- tetragonal diindium trisulfide, Cl_S: ML-r2SCAN with HSE06 band edges (remark: further charges may be stable) transition level above valence band (+1/0) 1.8 eV
- rhombohedral Ga₄InSb₅ [R3m], Gaᵢ: ML-r2SCAN+rVV10 with HSE06 band edges (remark: further charges may be stable) transition level above valence band (+1/0) 0.5 eV
- monoclinic LaSc₃Te₆ [P2₁/m], H_Te: ML-r2SCAN+rVV10 with HSE06 band edges (remark: further charges may be stable) transition level above valence band (+1/0) 0.3 eV
- tetragonal HgWO₄ (mercuric tungstate) [I4₁/a], Hg_W: ML-DFT-HSE06 (remark: further charges may be stable) transition level above valence band (+1/0) 1.0 eV